Machine-learning estimates for known or invented materials:

[ML-DFT-r2SCAN] Ba₆TePtSr₂ in R3, no. 146: √⟨v_F²⟩ = 1.97 ×10⁵ m/s
[ML-DFT-r2SCAN] K3PaSn2S6 in C2/m: highest polar LO phonon frequency = 307 1/cm